These notes report only estimates from a machine-learned model of what the named methods would give, not calculations or measurements. Some random noise has been added.

For reference, the estimated HSE06 pair binding energy (neutral charge states, negative if unbound) for a complex of substitutional Zn on the Mo site and O at a site normally held by S at nearest-neighbour separation in monolayer MoS2 is 0.2 eV.
Estimated r2SCAN | the C_Si substitutional defect at the boundary between Si(001) and a film of amorphous Al2Ti2O7 (remark: an idealized interface; a learned potential made the glass) | interfacial segregation energy | -1.0 eV
In this work, the segregation energy per atom (most stable interface position minus a position inside the semiconductor) for one Pd atom in an interstitial position at the interface between amorphous HfO2 and Si3Ge(001) (remark: an idealized interface; a learned potential made the glass) at the estimated r2SCAN level is -0.4 eV.
For an interface between YGa6 and SiGe(001) containing one Co atom in an interstitial position (remark: an idealized interface), the estimated r2SCAN segregation energy is about -1.4 eV.
The estimated HSE06 binding energy for Mg at a site normally held by Ge directly beside one Ta atom in place of a host Ge atom in germanium (remark: all defects neutral) is 2.13 eV.
The relaxed adhesion energy (work per area to split the interface, minimized over which surface keeps the impurity) that estimated r2SCAN assigns to Ru(0001) bonded to baddeleyite-type ZrO2(-111) with O at an areal density of 6.8 nm^-2 in between (remark: not checked against measurements) is 0.9 J/m2.
For an extra O atom between lattice sites as a nearest neighbour of substitutional Zr on the Si site in Si (Fd-3m), the pair stabilization energy (energy saved by combining two neutral defects into a neutral complex) expected from estimated HSE06 is 1.0 eV.
Modelling one Na atom in an interstitial position where CuTe meets Si(001) (remark: an idealized interface) with estimated r2SCAN, one finds that the segregation energy is about -3.5 eV.
Method: estimated HSE06; property: complex binding energy (sum of the two neutral formation energies minus that of the neutral pair); structure: a defect pair in SiGe (F-43m) with Al occupying one Ge site next to N on the Ge sublattice; value: 1.25 eV.
Using estimated HSE06, we find that the binding energy (drop in energy from two distant neutral defects to one neutral pair) for the Sn_In substitutional defect in the first coordination shell of an extra Ru atom between lattice sites in bixbyite In2O3 is -0.8 eV.
Next is the Rh(111)/α-silicon nitride-type Si3N4(0001) junction incorporating an amount of Ti equivalent to 3/4 ML (remark: this method failed its lab check), where estimated r2SCAN+rVV10 puts the film-substrate work of separation (including relaxation, with the impurity remaining on the surface where it is more stable) at 3.6 J/m2.
